crystal	space group	theory	result
Al3Sc (111) deposited on Mo-terminated cubic perovskite-type SrMoO3 (001)	-	ML-r2SCAN+rVV10	spacing 1.9 Å
cesium tetrabromomercurate	No. 14	ML-hybrid DFT (HSE06)	estimated least direct gap 3.6 eV